Rough figures, taken from calculations and perturbed at random.

For reference, the approximate r2SCAN+rVV10 with HSE06 band edges n-type Schottky barrier height for Cmcm TaB(111) on R3c BiAlO3(11-20) (remark: this method failed a lab check: a barrier's change between two metals on one substrate) is about 0.97 eV.
With exchange and correlation described by approximate r²SCAN, the segregation energy per point defect for a (20-21) Ru GB with S solute in interstitial void 3 is -0.8 eV.
In the case of the Cl<sub>S</sub>–Na<sub>Zn</sub> center in sphalerite (zinc sulfide), the association energy for Cl<sub>S</sub><sup>+1</sup> + Na<sub>Zn</sub><sup>-1</sup> -> (Cl<sub>S</sub>-Na<sub>Zn</sub>)<sup>0</sup> (energy cost of separating the pair) from approximate r²SCAN is about 1.51 eV.
As for rhombohedral BaTiO<sub>3</sub> (11-20)/NbBO<sub>4</sub> (100), the VBO (film relative to the substrate) with approximate r2SCAN+rVV10 with HSE06 band edges comes out at -0.84 eV.
Result for the Al<sub>Si</sub>–Hf<sub>Si</sub> center in beta-silicon nitride (remark: some electrons of Al_Si–Hf_Si(-2) may be the host's own), approximate r²SCAN level, (-1/-2) double acceptor level above the valence band: about 4.60 eV.
In the approximate r²SCAN description of diffusion of interstitial B in silicon carbide (F-43m, #216, 3C, q=+3), the 3D migration barrier is about 2.99 eV.
The approximate HSE06+SOC number for the VBO (first layer relative to the second layer) of Zn0.875Cd0.125Se/Cd0.1875Mg0.8125S0.75Se0.25 on GaAs(110) is about 1.1 eV.
Note on the F–vacancy pair moving on the O sublattice in lithium tantalate (R3c, #161, rhombohedral, q=+3) (remark: The guest and the vacancy have formal charges of one sign, so they may repel, and be kept together only by the definition): peak energy of the highest guest-atom jump with approximate HSE06 is 0.21 eV.
When interstitial O at the Si/Si<sub>0.75</sub>Ge<sub>0.25</sub>(001) interface (1.66·10¹⁴ at./cm²) (remark: the alloy is an ordered stand-in; a nearly equal site gives another shift) is treated with approximate r²SCAN, the segregation energy from bulk Si is -0.1 eV.
With approximate PBE0, the (+2/+1) double donor level above the valence band for the Si<sub>Al</sub>–Zn<sub>Al</sub> center in α-alumina is 0.38 eV.
